ML-r2SCAN+rVV10 predicts that ordered NbIn3Te4.5S1.5 (I-4m2, tetragonal) has a bulk modulus B of 28.9 GPa.

ML-HSE06+SOC predicts that Al0.4375Ga0.5625As0.5Sb0.5/In0.0625Al0.9375As on Zn0.375Cd0.625Te(001) (remark: this method failed a lab check) has a valence-band offset (Al0.4375Ga0.5625As0.5Sb0.5 minus In0.0625Al0.9375As) of 0.42 eV.